Predictions of a model fitted to DFT for real and hypothetical materials (not simulated directly):

compound  space group  functional  result
YCu<sub>11</sub>As (yttrium copper arsenide)  C2/m  ML-r2SCAN meta-GGA  plasma frequency ω<sub>p</sub> 4.48 eV
Ta2W3Cu  Cmmm  ML-r2SCAN meta-GGA  plasma frequency ω<sub>p</sub> 4.86 eV
Ca<sub>3</sub>Au<sub>4</sub>Si<sub>4</sub> (calcium gold silicide)  I-43m  ML-r2SCAN meta-GGA  plasma frequency ω<sub>p</sub> 3.15 eV
Ba5Ni7Sn2Sb2  I4/mmm  ML-r2SCAN meta-GGA  plasma frequency ω<sub>p</sub> 2.55 eV
Fe-Ru-Al compound Fe<sub>4</sub>RuAl<sub>5</sub>  P4/mmm  ML-r2SCAN meta-GGA  plasma frequency ω<sub>p</sub> 2.89 eV
EuSiIn<sub>2</sub>  P-4m2  ML-r2SCAN meta-GGA  plasma frequency ω<sub>p</sub> 2.55 eV
Sr<sub>2</sub>CoAsN  P4/mmm  ML-r²SCAN, from the Fermi surface  average unscreened plasma frequency 2.80 eV
Na2TcPb  Pbcm  ML-r2SCAN meta-GGA  plasma frequency ω<sub>p</sub> 2.78 eV
MnVS<sub>3</sub> (manganese vanadium sulfide)  P2<sub>1</sub>/m  ML-r2SCAN meta-GGA  plasma frequency ω<sub>p</sub> 1.18 eV
Sc<sub>3</sub>Se<sub>3</sub>S  Cm  ML-r²SCAN+rVV10  plasma frequency ω<sub>p</sub> 2.85 eV
Mg4Pt5Al  P4/mmm  ML-r2SCAN meta-GGA  plasma frequency ω<sub>p</sub> 6.45 eV
SrTa4O6  P4/mmm  ML-r2SCAN meta-GGA  plasma frequency ω<sub>p</sub> 3.37 eV